Provenance: each value below was estimated by a machine-learned model emulating the named method, and none was calculated or measured. Some random noise has been added.

[ML-HSE06] The neutral-pair binding energy (positive when the pair is more stable than its separate neutral parts) for an extra Mo atom between lattice sites and interstitial Sc side by side in InGaAs2 is 1.0 eV.
ML-HSE06 predicts the binding energy (energy released when two neutral defects form a neutral pair) for one Na atom in an interstitial position paired with La occupying one Zr site at nearest-neighbour distance in Hf0.5Zr0.5O2 in hafnia's polar orthorhombic form, with Hf and Zr in alternate (001) planes to be 4.6 eV.
[ML-HSE06] The defect-defect binding energy for S on the O sublattice immediately neighbouring an interstitial S atom in SnO2 (remark: all defects neutral) is 0.4 eV.
If you need the neutral-state binding energy for the nearest-neighbour pair of the Re-on-Cu substitution and a single Cr interstitial in Cu2O (Pn-3m), ML-HSE06 gives about 3.0 eV.
The ML-HSE06 value of the neutral binding energy (referenced to the two isolated neutral defects, positive if pairing is favoured) for Br on the N sublattice and Zn on the B sublattice in adjacent positions in the BN (P63/mmc) lattice is 7.1 eV.
The ML-HSE06 result for the binding energy (energy released when two neutral defects form a neutral pair) of Mo on the Be sublattice directly beside a single O vacancy in BeO (P63mc) is 1.4 eV.
For the nearest-neighbour pair of interstitial vanadium and an interstitial W atom in La2O3 (P-3m1), the binding energy (cost of moving the two defects far apart, all species neutral) at the ML-HSE06 level of theory is 1.96 eV.
For a system consisting of an extra F atom between lattice sites in the first coordination shell of a single Pd interstitial in AlAs (F-43m), the ML-HSE06 neutral complex binding energy is 1.6 eV.
At the ML-HSE06 level, the pairing energy (isolated neutral defects minus neutral pair, positive if bound) for the Zn_Y substitutional defect as a nearest neighbour of S substituting for O in bixbyite Y2O3 is 1.6 eV.
Going by ML-HSE06, the binding energy (separated minus paired, all defects neutral) for a complex of an interstitial Na atom and Ge on the Cd sublattice at nearest-neighbour separation in CdTe should be 0.3 eV.
What does ML-HSE06 give for the binding energy (cost of moving the two defects far apart, all species neutral) of Cr at an interstitial site adjacent to an extra Ti atom between lattice sites in GeO2 (P3121)? -0.18 eV.
At the ML-HSE06 level, the complex binding energy (sum of the two neutral formation energies minus that of the neutral pair) for monolayer WS2 containing a single Ti adatom and Cl occupying one S site as nearest neighbours is about 3.4 eV.
The ML-HSE06 result for the pairing energy (isolated neutral defects minus neutral pair, positive if bound) of interstitial Ag and the Ru_i defect on neighbouring sites in HfSiO4 is 0.4 eV.
For the 1NN complex of interstitial Li with Si occupying one Al site in wurtzite AlN (remark: all defects neutral), the defect-pair binding energy expected from ML-HSE06 is 1.1 eV.
ML-HSE06 binding energy for an interstitial Li atom next to one Li atom in place of a host Zr atom in ZrO2 (remark: all defects neutral): about 5.1 eV.
